Machine-learning estimates for real and hypothetical materials (not first-principles results)

ML-r2SCAN+rVV10 with HSE06 band edges gives a zircon-type hafnium silicate (100)/cubic barium zirconate (100) stack a VBM of HfSiO4 relative to BaZrO3 of -1.06 eV.
ML-r2SCAN+rVV10 with HSE06 band edges predicts that a cubic tin telluride (110)/monoclinic gallium oxide (100) stack has a VBM of SnTe relative to Ga2O3 of 3.54 eV.
ML-r2SCAN+rVV10 with HSE06 band edges gives Pm-3m BaZrO3(100) on Pm-3m SrTiO3(110) a VBM of BaZrO3 relative to SrTiO3 of 0.21 eV.
ML-r2SCAN+rVV10 with HSE06 band edges gives a zinc-blende zinc telluride (100)/tetragonal AgIn5Se8(001) stack a VBM of ZnTe relative to AgIn5Se8 of 1.53 eV.
ML-r2SCAN+rVV10 with HSE06 band edges predicts that Fm-3m CaO(100) on Pnna BiTaO4(010) has a VBM of CaO relative to BiTaO4 of 0.41 eV.
ML-r2SCAN+rVV10 with HSE06 band edges predicts that R-3c NaNO3(10-14) on Fd-3m Ge(100) has a VBM of NaNO3 relative to Ge of -4.41 eV.
ML-r2SCAN+rVV10 with HSE06 band edges predicts that a rhombohedral indium fluoride (10-14)/trirutile magnesium antimonate (100) stack has a VBM of InF3 relative to MgSb2O6 of -1.98 eV.
ML-r2SCAN+rVV10 with HSE06 band edges gives a cubic gallium phosphide (110)/tetragonal SmSF(001) stack (remark: 4f levels left out) a VBM of GaP relative to SmSF of 1.48 eV.
ML-r2SCAN+rVV10 with HSE06 band edges gives an orthorhombic germanium monosulfide (001)/cubic barium telluride (100) stack a VBM of GeS relative to BaTe of 0.03 eV.
ML-r2SCAN+rVV10 with HSE06 band edges gives C2/c BiO2(100) on P-31m PbSb2O6(10-12) a VBM of BiO2 relative to PbSb2O6 of -0.21 eV.
ML-r2SCAN+rVV10 with HSE06 band edges gives C2/m AlWO4(20-1) on F-43m CdSe(110) a VBM of AlWO4 relative to CdSe of -1.18 eV.
ML-r2SCAN+rVV10 with HSE06 band edges gives a cubic ceria(111)/rhombohedral antimony telluride (0001) stack a VBM of CeO2 relative to Sb2Te3 of -2.38 eV.
ML-r2SCAN+rVV10 with HSE06 band edges predicts that an orthorhombic magnesium germanium nitride (100)/tetragonal copper gallium diselenide (101) stack has a VBM of MgGeN2 relative to CuGaSe2 of -1.39 eV.
ML-r2SCAN+rVV10 with HSE06 band edges gives a tetragonal silver pertechnetate (001)/scheelite calcium tungstate (001) stack a VBM of AgTcO4 relative to CaWO4 of 0.74 eV.
ML-r2SCAN+rVV10 with HSE06 band edges gives R-3m KLuS2(10-14) on Cmcm BaZnOS(010) a VBM of KLuS2 relative to BaZnOS of 0.60 eV.
ML-r2SCAN+rVV10 with HSE06 band edges predicts that a cubic ScNiSb(110)/half-Heusler DyNiSb(110) stack (remark: 4f levels left out) has a VBM of ScNiSb relative to DyNiSb of 0.17 eV.
ML-r2SCAN+rVV10 with HSE06 band edges gives a trigonal hafnium diselenide (0001)/hexagonal zinc oxide (10-10) stack a VBM of HfSe2 relative to ZnO of 0.70 eV.
ML-r2SCAN+rVV10 with HSE06 band edges predicts that a monoclinic Ba3P14(010)/M-LiTa3O8(110) stack has a VBM of Ba3P14 relative to LiTa3O8 of 3.20 eV.
ML-r2SCAN+rVV10 with HSE06 band edges gives a cubic boron phosphide (110)/cuprite cuprous oxide (110) stack a VBM of BP relative to Cu2O of 0.05 eV.
ML-r2SCAN+rVV10 with HSE06 band edges predicts that an α-CdP2(100)/tetragonal barium molybdate (112) stack has a VBM of CdP2 relative to BaMoO4 of 3.60 eV.
ML-r2SCAN+rVV10 with HSE06 band edges predicts that a tetragonal praseodymium oxybromide (001)/proustite silver thioarsenite (11-20) stack (remark: 4f levels left out) has a VBM of PrOBr relative to Ag3AsS3 of -2.60 eV.
ML-r2SCAN+rVV10 with HSE06 band edges predicts that a monoclinic magnesium metagermanate (110)/cubic rubidium auride (110) stack has a VBM of MgGeO3 relative to RbAu of -3.84 eV.
ML-r2SCAN+rVV10 with HSE06 band edges gives an orthorhombic Cs2P3(001)/trigonal CaZn2As2(10-11) stack a VBM of Cs2P3 relative to CaZn2As2 of 0.57 eV.
ML-r2SCAN+rVV10 with HSE06 band edges predicts that a tetragonal InGaP2(100) [zincblende (110)]/rhombohedral RbLuS2(10-14) stack has a VBM of InGaP2 relative to RbLuS2 of 1.01 eV.